Estimated by a model fitted to DFT

[ML-estimated r2SCAN+rVV10] Pnnm CrB4(101) on P4/nmm TmOI(001) (remark: this method failed a lab check: work of separation): work of interfacial separation = 0.57 J/m2